Machine-learning estimates, not calculations

{"formula": "cubic MgAl2O4(110) with a hexagonal Sc5Si3(10-10) overlayer", "xc": "estimated r2SCAN+rVV10", "remark": "this method failed a lab check: work of separation", "W_sep [J m-2]": 2.5}
{"formula": "Pm-3m NdCd(111) on R-3 CaSnO3(0001)", "xc": "estimated r2SCAN+rVV10", "remark": "this method failed a lab check: work of separation", "W_sep [J m-2]": 2}